A fitted model's guesses for possibly hypothetical materials (not calculations).

Calculations on the HfS<sub>2</sub>(0001) (P-3m1)/Ca<sub>2</sub>SnO<sub>4</sub>(010) (Pbam) interface with ML-r2SCAN+rVV10 (remark: this method failed a lab check) yield a W<sub>sep</sub> of 0.5 J/m². Calculations on P-43m Cu3VSe4(110) on R-3 ZnPtF6(01-12) with ML-r2SCAN+rVV10 (remark: this method failed a lab check) yield a W<sub>sep</sub> of 0.5 J/m². With ML-r2SCAN+rVV10, we obtain for the B<sub>6</sub>O(0001) (R-3m)/CaMg<sub>2</sub>Bi<sub>2</sub>(0001) (P-3m1) interface (remark: this method failed a lab check) a W<sub>sep</sub> of 1.7 J/m². Calculations on the PdS(001) (P4<sub>2</sub>/m)/Y<sub>4</sub>C<sub>5</sub>(010) (Pbam) interface with ML-r2SCAN+rVV10 (remark: this method failed a lab check) yield a W<sub>sep</sub> of 2.8 J/m². Calculations on Fm-3m ScSe(100) on F-43m ZnTe(100) with ML-r2SCAN+rVV10 (remark: this method failed a lab check) yield a W<sub>sep</sub> of 0.6 J/m². With ML-r2SCAN+rVV10, we obtain for the K<sub>2</sub>Pt(110) (Fm-3m)/Si<sub>2</sub>CN<sub>4</sub>(100) (Aea2) interface (remark: this method failed a lab check) a W<sub>sep</sub> of 1.2 J/m². With ML-r2SCAN+rVV10, we obtain for the SmSF(001) (P4/nmm)/SiO<sub>2</sub>(01-11) (P3<sub>2</sub>21) interface (remark: this method failed a lab check) a W<sub>sep</sub> of 1.3 J/m². Calculations on the Hf(10-10) (P6<sub>3</sub>/mmc)/ZnS(100) (F-43m) interface with ML-r2SCAN+rVV10 (remark: this method failed a lab check) yield a W<sub>sep</sub> of 3.0 J/m². Calculations on Pnma Co2Si(101) on Fd-3m Si(111) with ML-r2SCAN+rVV10 (remark: this method failed a lab check) yield a W<sub>sep</sub> of 3.9 J/m². With ML-r2SCAN+rVV10, we obtain for P4/mmm BaNb7O9(001) on P42/n Ag4SiO4(101) (remark: this method failed a lab check) a W<sub>sep</sub> of 1.8 J/m². With ML-r2SCAN+rVV10, we obtain for the HfZrO<sub>4</sub>(001) (P-1) [baddeleyite (001)]/ScAlO<sub>3</sub>(001) (Pnma) interface (remark: this method failed a lab check) a W<sub>sep</sub> of 3.0 J/m². Calculations on P4/mmm MnIr(110) on P42/mnm SnO2(100) with ML-r2SCAN+rVV10 (remark: this method failed a lab check) yield a W<sub>sep</sub> of 2.4 J/m². With ML-r2SCAN+rVV10, we obtain for the W(110) (Im-3m)/Ba<sub>2</sub>MgWO<sub>6</sub>(110) (Fm-3m) interface (remark: this method failed a lab check) a W<sub>sep</sub> of 1.7 J/m². With ML-r2SCAN+rVV10, we obtain for P42/mnm GeO2(110) on I-42d AgInSe2(101) (remark: this method failed a lab check) a W<sub>sep</sub> of 0.7 J/m². Calculations on Fm-3m ThN(100) on Amm2 BaTiO3(100) with ML-r2SCAN+rVV10 (remark: this method failed a lab check) yield a W<sub>sep</sub> of 2.4 J/m². With ML-r2SCAN+rVV10, we obtain for the LiI(100) (Fm-3m)/PtIn<sub>2</sub>(111) (Fm-3m) interface (remark: this method failed a lab check) a W<sub>sep</sub> of 0.5 J/m². Calculations on the PtSi(100) (Pnma)/IrN(0001)B (P6<sub>3</sub>mc) interface, fit 3 with ML-r2SCAN+rVV10 (remark: this method failed a lab check) yield a W<sub>sep</sub> of 3.5 J/m². Calculations on the KErTe<sub>2</sub>(0001) (R-3m)/Nb<sub>5</sub>Se<sub>4</sub>(100) (I4/m) interface with ML-r2SCAN+rVV10 (remark: this method failed a lab check) yield a W<sub>sep</sub> of 0.3 J/m². Calculations on the Bi<sub>2</sub>Te<sub>3</sub>(0001) (R-3m)/BaHCl(101) (P4/nmm) interface, fit 4 with ML-r2SCAN+rVV10 (remark: this method failed a lab check) yield a W<sub>sep</sub> of 0.3 J/m². Calculations on Fm-3m Pd(110) on P3121 GeO2(10-11) with ML-r2SCAN+rVV10 (remark: this method failed a lab check) yield a W<sub>sep</sub> of 1.7 J/m². With ML-r2SCAN+rVV10, we obtain for Cmcm LaRh(001) on P63/mmc Co(0001) (remark: this method failed a lab check) a W<sub>sep</sub> of 2.9 J/m². Calculations on the CaPdF<sub>6</sub>(01-12) (R-3)/SnSe(100) (Pnma) interface with ML-r2SCAN+rVV10 (remark: this method failed a lab check) yield a W<sub>sep</sub> of 0.7 J/m². With ML-r2SCAN+rVV10, we obtain for the CuNbO<sub>3</sub>(110) (C2/m)/Na(100) (Im-3m) interface (remark: this method failed a lab check) a W<sub>sep</sub> of 1.4 J/m². Calculations on Fm-3m RbI(100) on R-3m RbLuSe2(10-14) with ML-r2SCAN+rVV10 (remark: this method failed a lab check) yield a W<sub>sep</sub> of 0.3 J/m². Calculations on the K<sub>2</sub>Pt(110) (Fm-3m)/YScO<sub>3</sub>(110) (Pnma) interface with ML-r2SCAN+rVV10 (remark: this method failed a lab check) yield a W<sub>sep</sub> of 1.1 J/m². Calculations on the NbTe<sub>4</sub>(100) (P4/mcc)/NbFeSb(110) (F-43m) interface with ML-r2SCAN+rVV10 (remark: this method failed a lab check) yield a W<sub>sep</sub> of 1.5 J/m². Calculations on the Hf<sub>5</sub>Se<sub>4</sub>(110) (I4/m)/Mo(100) (Im-3m) interface with ML-r2SCAN+rVV10 (remark: this method failed a lab check) yield a W<sub>sep</sub> of 2.6 J/m². Calculations on Fd-3m LiGa(100) on Cmcm ZrSi(111) with ML-r2SCAN+rVV10 (remark: this method failed a lab check) yield a W<sub>sep</sub> of 1.8 J/m². With ML-r2SCAN+rVV10, we obtain for Pm-3m TbZn(100) on P-43m Cu3TaSe4(100) (remark: this method failed a lab check) a W<sub>sep</sub> of 2.0 J/m². Calculations on the RhSi(100) (P2<sub>1</sub>3)/CaSe(100) (Fm-3m) interface with ML-r2SCAN+rVV10 (remark: this method failed a lab check) yield a W<sub>sep</sub> of 0.9 J/m². With ML-r2SCAN+rVV10, we obtain for F-43m SiGe(110) on Pm-3m CoAl(110) (remark: this method failed a lab check) a W<sub>sep</sub> of 3.2 J/m². Calculations on the Zr<sub>2</sub>Si(211) (I4/mcm)/NaHF<sub>2</sub>(01-12) (R-3m) interface with ML-r2SCAN+rVV10 (remark: this method failed a lab check) yield a W<sub>sep</sub> of 0.6 J/m².